Estimated by a model fitted to DFT

With ML-estimated HSE06, we obtain for C at an interstitial site and Te occupying one O site on neighbouring sites in fluorite CeO2 a binding energy (attraction positive) for Te_O(0) + C_i(0) → Te_O–C_i(0) of 0.78 eV. Calculations on the Be_In-Hf_In pair in bixbyite In2O3 with ML-predicted HSE06 yield a binding energy when E_F lies at the host's own trapped hole's level of -0.54 eV. With ML-estimated HSE06, we obtain for Al occupying one Ge site in the first coordination shell of substitutional S on the O site in rutile GeO2 (remark: shallow levels aren't counted) an energy of the +3/+1 transition above the valence band top of 1.01 eV. Calculations on a N_i interstitial beside substitutional As on the Si sublattice in zinc-blende SiGe (an ordered alloy) with surrogate HSE06 yield an energy gain upon As_Si(+1) + N_i(0) → As_Si–N_i(+1) of 0.14 eV. Calculations on a complex of an interstitial H atom and Li on the Zr sublattice at nearest-neighbour separation in monoclinic ZrO2 (P21/c) with ML-HSE06 yield a complex binding energy for total charge +1 of 0.74 eV. Calculations on the interstitial Ru atom carrying total charge +3 in anatase TiO2 with ML-estimated r2SCAN yield a migration enthalpy of 1.39 eV. Calculations on arsenic migration by the vacancy mechanism in SiC (F-43m) (3C, on Si's site, paired with a vacancy of Si, charge -1) with surrogate r2SCAN yield an activation energy for migration of 3.91 eV. Calculations on Cl on the O sublattice and Be at an interstitial site side by side in wurtzite ZnO (P63mc) with ML-HSE06 yield a binding energy of the complex formed via Cl_O(+1) + Be_i(+2) + 2 e⁻ → Cl_O–Be_i(+1) of -0.64 eV. With ML-estimated HSE06, we obtain for the nearest-neighbour configuration of an interstitial Fe atom and the O interstitial in wurtzite AlN (P63mc) (remark: shallow levels aren't counted) a +2/+1 thermodynamic level (from VBM) of 1.2 eV. With ML-predicted r2SCAN, we obtain for diffusing Mo interstitials carrying total charge +2 in Ge (Fd-3m) (diamond-cubic) a long-range migration barrier of 1.04 eV. With ML-estimated HSE06, we obtain for Ag atom at an interstitial site with charge +2 in ZrSiO4 (zircon-type) a rate-limiting migration barrier of 0.24 eV. With estimated HSE06, we obtain for C occupying one O site directly beside the O vacancy in rock-salt MgO an energy released by the reaction C_O(-1) + v_O(0) → C_O–v_O(-1) of 0.65 eV. With ML-predicted HSE06, we obtain for an interstitial Mn atom as a nearest neighbour of Ti on the Hf sublattice in monoclinic HfO2 (remark: shallow levels aren't counted) a thermodynamic 0/-1 level above the valence band of 3.81 eV. Calculations on a complex of Ca occupying one Mo site and interstitial Ni at nearest-neighbour separation in 2H-MoS2 (P63/mmc) with ML-estimated HSE06 (remark: shallow levels aren't counted) yield a distance of the 0/-1 level below the conduction band of 1.05 eV. Calculations on the 1NN complex of one Cd atom in place of a host Al atom with Re occupying one Al site in θ-Al2O3 with estimated HSE06 yield an energy released by the reaction Cd_Al(-1) + Re_Al(0) → Cd_Al–Re_Al(-1) of 0.19 eV. Calculations on Cu on La's site next to interstitial C in rhombohedral LaAlO3 (R-3c) with ML-estimated HSE06 (remark: shallow levels aren't counted) yield a transition level above valence band (-2/-3) of 4.4 eV. With ML-HSE06, we obtain for the C_Si-Te_O complex in α-quartz SiO2 a binding energy of the pair in charge state 0 of 1.73 eV. Calculations on the +4 state of Ti atom at an interstitial site in ZnS (F-43m) (zinc-blende) with surrogate HSE06 yield a migration barrier of 1.87 eV. Calculations on Hf on Ga's site next to Ta on Ga's site in β-Ga2O3 with ML-predicted HSE06 (remark: shallow levels aren't counted) yield a (+2/+1) level measured from the valence band maximum of 3.41 eV. Calculations on an extra Ni atom between lattice sites in the first coordination shell of the Pd_Si substitutional defect in diamond cubic Si (Fd-3m) with ML-HSE06 yield a neutral-state association energy of 0.5 eV. Calculations on Au migration by the interstitial mechanism in BeO (P63mc) (wurtzite, charge -1) with ML-predicted r2SCAN yield a long-range migration barrier of 1.04 eV. With ML-HSE06, we obtain for the Ca_Ga-Cl_As pair in zinc-blende GaAs (F-43m) a complex binding energy, Ca_Ga(-1) + Cl_As(+2) → Ca_Ga–Cl_As(+1) of 1.29 eV. Calculations on a B_Hf substitution next to an O interstitial in HfZrO4 (Pc) (an ordered alloy) with estimated HSE06 (remark: shallow levels aren't counted) yield a E_C − ε(-1/-3) of 3.11 eV. With estimated HSE06, we obtain for substitutional B on the N sublattice next to an Y_B substitution in h-BN (P63/mmc) a binding energy associated with B_N(-1) + Y_B(0) → B_N–Y_B(-1) of 0.87 eV.